Y12MgNi6 in Im-3, Mg migration by the vacancy mechanism, path: the easiest by ML-r²SCAN on a learned potential's paths → migration energy barrier 1.55 eV
Sr-Pd compound Sr5Pd in Pmma, #51, vacancy-mediated Sr self-diffusion, path: the easiest by ML-r²SCAN on a learned potential's paths → migration energy barrier 0.35 eV
radium telluride (RaTe2) in I4/mcm, #140, vacancy-mediated Ra self-diffusion, ion charge: 2, path: the easiest by ML-HSE06 on a learned potential's paths → migration energy barrier 0.82 eV
Ni-Cu compound NiCu3 in Pm-3m, #221, vacancy-mediated Cu self-diffusion, path: the easiest by ML-r²SCAN on a learned potential's paths → migration energy barrier 0.83 eV
Eu2Mn2Te4Pt2O5 in Cm, O migration by the interstitial mechanism, path: the easiest by ML-r²SCAN on a learned potential's paths → migration energy barrier 0.65 eV
MgZn3Te4 in P-43m, Zn migration by the vacancy mechanism, charge: 2, path: the easiest by ML-r²SCAN+rVV10 on a learned potential's paths → migration energy barrier 1.11 eV
EuFe3O10Sr4 in Cm, #8, vacancy-mediated Sr self-diffusion, ion charge: 2, path: the easiest by ML-HSE06 on a learned potential's paths → migration energy barrier 1.34 eV
Gd2USe5 in Pnma, Gd migration by the vacancy mechanism, charge: 2, path: the easiest by ML-r²SCAN on a learned potential's paths → migration energy barrier 1.67 eV
B2CaO7Sc2 in R-3c, #167, vacancy-mediated Ca self-diffusion, ion charge: 2, path: the easiest by ML-HSE06 on a learned potential's paths → migration energy barrier 2.88 eV
Mg2ZnIn2Pd13Au3 in P63/mmc, Pd migration by the interstitial mechanism, path: the easiest by ML-r²SCAN on a learned potential's paths → migration energy barrier 0.48 eV
Zr-Sn compound ZrSn2 in Cmcm, #63, Sn interstitial migration, path: the easiest by ML-r²SCAN on a learned potential's paths → migration energy barrier 0.42 eV
thallium silver zinc oxide (TlAgZn2O4) in I-42m, #121, vacancy-mediated O self-diffusion, path: the easiest by ML-r²SCAN on a learned potential's paths → migration energy barrier 0.81 eV
Pd in P-42_1m, #113, vacancy-mediated Pd self-diffusion, path: the easiest by ML-r²SCAN on a learned potential's paths → migration energy barrier 0.87 eV
strontium calcium tin telluride (SrCa2SnTe4) in Pmm2, #25, Te interstitial migration, path: the easiest by ML-r²SCAN+rVV10 on a learned potential's paths → migration energy barrier 0.26 eV
titanium tin oxide (TiSn3O8) in Immm, #71, vacancy-mediated O self-diffusion, ion charge: -2, path: the easiest by ML-r²SCAN on a learned potential's paths → migration energy barrier 1.26 eV
InAlP2 in P-42c, In migration by the interstitial mechanism, charge: 3, path: the easiest by ML-HSE06 on a learned potential's paths → migration energy barrier 0.96 eV
Ir2Se3 in Pbcn, Ir migration by the vacancy mechanism, charge: 3, path: the easiest by ML-HSE06 on a learned potential's paths → migration energy barrier 3.17 eV
Y-Co-Zn compound Y4Co3Zn in Pmm2, #25, vacancy-mediated Co self-diffusion, path: the easiest by ML-r²SCAN on a learned potential's paths → migration energy barrier 1.13 eV
Y5N6 in P63/mcm, N migration by the vacancy mechanism, path: the easiest by ML-r²SCAN on a learned potential's paths → migration energy barrier 1.36 eV
lead titanium oxide (Pb2Ti3O8) in C2/m, #12, Pb interstitial migration, ion charge: 2, path: the easiest by ML-HSE06 on a learned potential's paths → migration energy barrier 0.38 eV
yttrium tantalum oxide (YTaO4) in C2/c, #15, vacancy-mediated O self-diffusion, ion charge: -2, path: the easiest by ML-HSE06 on a learned potential's paths → migration energy barrier 0.73 eV
sodium lithium erbium iodide (NaLi2ErI6) in C2, #5, vacancy-mediated Na self-diffusion, ion charge: 1, path: the easiest by ML-HSE06 on a learned potential's paths → migration energy barrier 0.59 eV
Cd3GeO in Pm-3m, #221, vacancy-mediated O self-diffusion, ion charge: -2, path: the easiest by ML-r²SCAN on a learned potential's paths → migration energy barrier 1.80 eV
chromium arsenide (Cr4As3) in Cm, #8, Cr interstitial migration, path: the easiest by ML-r²SCAN on a learned potential's paths → migration energy barrier 0.80 eV